Surrogate-model predictions

Task: estimate the ML-predicted r2SCAN+rVV10 result for hexagonal BN(0001) covered by cubic YNiBi(100).
Answer: work of separation 0.47 J/m²